A fitted model's guesses for possibly hypothetical materials.

With ML-r2SCAN with HSE06 band edges, we obtain for CuGa2 deposited on AlGaSb2(110) (remark: this method failed a lab check) an Ec − EF at the interface of 0.5 eV. With ML-r2SCAN with HSE06 band edges, we obtain for Ti2Ga3 deposited on AlN(000-1) (remark: this method failed a lab check) an Ec − EF at the interface of 2.4 eV.